Rough figures, taken from calculations and perturbed at random.

With approximate DFT-HSE06, the metastable charge-state transition level (1-/2-) referenced to the VBM for a complex of F at the O position and N at the O position in hexagonal lanthanum oxide (P-3m1) is 5.4 eV.
Property: metastable charge-state transition level (3+/2+) referenced to the VBM; system: a complex of C at the O position and an O vacancy in monoclinic hafnium oxide (P2₁/c); approximate DFT-HSE06 value: 2.83 eV.
The metastable charge-state transition level (0/1-) referenced to the VBM obtained with approximate DFT-HSE06 for a complex of C at the N position and P at the Si position in β-silicon nitride is 6.0 eV.
Note on a Sb vacancy in zinc-blende gallium antimonide (remark: v_Sb(-1) can rearrange into a lower defect; v_Sb can rearrange into a lower defect): metastable charge-state transition level (0/1-) referenced to the VBM with approximate DFT-HSE06 is about 0.34 eV.
The approximate DFT-HSE06 functional places the metastable charge-state transition level (1-/2-) referenced to the VBM for a complex of C at the Al position and Zr at the Al position in alpha-alumina (R-3c) (remark: C_Al–Zr_Al(-2) has rearranged away from the named sites; the host may rearrange around C_Al–Zr_Al(-2)) at 6.05 eV.
Next is a complex of Al at the Si position and an O antisite on the N site in sinoite (disilicon dinitride oxide) (remark: the host may rearrange around Al_Si–O_N(-2)), where approximate DFT-r2SCAN puts the metastable charge-state transition level (1-/2-) referenced to the VBM at 4.07 eV.
[approximate DFT-r2SCAN] The metastable charge-state transition level (1-/2-) referenced to the VBM for F on O's site next to N on O's site in HfO2 (Pca21) is 4.69 eV.
Going by approximate DFT-HSE06, the metastable charge-state transition level (2+/1+) referenced to the VBM for a vacancy of O next to interstitial H in cubic Sc2O3 (Ia-3) (remark: the atom fills the vacancy) should be about 1.2 eV.
The approximate DFT-HSE06 functional places the metastable charge-state transition level (1+/0) referenced to the VBM for a complex of C at the N position and Zn at the Ga position in wurtzite gallium nitride (P6₃mc) at 0.6 eV.
If you need the metastable charge-state transition level (0/1-) referenced to the VBM for Ge at the Si position in beta-silicon nitride, approximate DFT-HSE06 gives 5.9 eV.
The short answer is that the approximate PBE0 metastable charge-state transition level (1+/0) referenced to the VBM for a complex of O at the N position and S at the N position in c-boron nitride is about 5.18 eV.
Approximate DFT-HSE06 predicts the metastable charge-state transition level (3+/2+) referenced to the VBM for a complex of F at the O position and an O vacancy in hafnon (hafnium silicate) to be 4.50 eV.
Approximate DFT-HSE06 predicts the metastable charge-state transition level (3+/2+) referenced to the VBM for a complex of As at the N position and C at the Ga position in hexagonal gallium nitride (remark: As_N–C_Ga can rearrange into a lower defect) to be 0.84 eV.
For a complex of Al at the Zr position and an O vacancy in HZO (Pc, chemically ordered alloy), the metastable charge-state transition level (2-/3-) referenced to the VBM expected from approximate DFT-r2SCAN is 4.18 eV.
Our approximate DFT-r2SCAN estimate of the metastable charge-state transition level (3-/4-) referenced to the VBM for a complex of C at the Si position and Mg at the Si position in β-silicon nitride (remark: some electrons of C_Si–Mg_Si(-4) may be the host's own; C_Si–Mg_Si(-4) may not be converged) is about 4.5 eV.
Our approximate DFT-r2SCAN estimate of the metastable charge-state transition level (4+/3+) referenced to the VBM for N at the O position in anatase titanium dioxide is 1.8 eV.
The predicted metastable charge-state transition level (0/1-) referenced to the VBM for a complex of Mg at the Ti position and Mg at the Ti position in rutile titanium dioxide (remark: sensitive to the host's soft mode; the host may rearrange around Mg_Ti–Mg_Ti(0)), using approximate DFT-HSE06, is about 0.77 eV.
